Zn2HfO4 in C2/m, interstitial O, in the growth that favours it most by ML-r2SCAN with HSE06 band edges (remark: further charges may be stable) -> defect formation energy with EF halfway between the VBM and CBM 2.27 eV
SmPd2Ge2(1 0 5) surface in I4/mmm by ML-DFT (r2SCAN) -> E_surf 1.20 J m⁻²